Estimates for ideal, clean interfaces

Compound & Theory & Remark & Result \\
\hline
Cu (100)/MnSb (10$\bar{1}$0) stack & ML-estimated r2SCAN+rVV10 & - & work of interfacial separation 1.92 J/m^2 \\
P63/mmc PtSb(10-10) on Pm-3m KZnF3(100) & ML-estimated r2SCAN+rVV10 & this method failed a lab check: work of separation & work of interfacial separation 0.37 J/m^2 \\
Be (0001) on top of Pd$_2$Si (10$\bar{1}$1) & ML-estimated r2SCAN+rVV10 & this method has passed no lab check, and failed one on pairs that react & work of separation (WoS) 2.56 J/m^2 \\
LiPd (10$\bar{1}$0)/SrRuO$_3$ (010) stack & ML-estimated r2SCAN+rVV10 & - & work of interfacial separation 3.11 J/m^2 \\
DyH$_2$ (111)/ScPdSb (110) stack & ML-estimated r2SCAN+rVV10 & this method failed a lab check: work of separation & work of interfacial separation 1.74 J/m^2 \\
SrNb$_2$O$_6$ (101)/BaGeO$_3$ (001) stack & ML-estimated r2SCAN+rVV10 & - & work of interfacial separation 0.9 J/m^2 \\
R-3m Bi(0001) on Pbam Ru5Si3(010) & ML-estimated r2SCAN+rVV10 & - & work of interfacial separation 1.71 J/m^2 \\
Co$_2$MnGa (110)/SrHg (110) stack & ML-estimated r2SCAN+rVV10 & - & work of interfacial separation 2.22 J/m^2 \\
Tl(0001) on LiF(110) (rock salt structure) & ML-estimated r2SCAN+rVV10 & this method failed a lab check: a work of adhesion's change between two substrates & work of separation (WoS) 0.35 J/m^2 \\
I-4 Zr3Te(101) on P63/mmc CrSb(10-10) & ML-estimated r2SCAN+rVV10 & - & work of interfacial separation 2.24 J/m^2 \\
Fm-3m Ir(110) on P63/mmc PdTe(0001) & ML-estimated r2SCAN+rVV10 & - & work of interfacial separation 3.34 J/m^2 \\
Sb (0001)/OsSb$_2$ (010) stack & ML-estimated r2SCAN+rVV10 & this method failed a lab check: work of separation & work of interfacial separation 0.51 J/m^2 \\
Ccce AuSn4(001) on Fddd Ag2SO4(111) & ML-estimated r2SCAN+rVV10 & this method failed a lab check: work of separation & work of interfacial separation 0.82 J/m^2 \\
In (001)/ZnO (10$\bar{1}$0) stack & ML-estimated r2SCAN+rVV10 & this method failed a lab check: work of separation & work of interfacial separation 1.1 J/m^2 \\
Os (10$\bar{1}$0)/VIr$_3$ (111) stack & ML-estimated r2SCAN+rVV10 & - & work of interfacial separation 5.67 J/m^2 \\
TaRu (110)/Ti$_3$O (0001) stack & ML-estimated r2SCAN+rVV10 & - & work of interfacial separation 4.92 J/m^2 \\